Machine-learning estimates, not calculations

[ML-estimated HSE06] 4H-SiC, Mg on the Si sublattice and the S-on-C substitution on neighbouring sites: pair binding energy at total charge +1 = 1.86 eV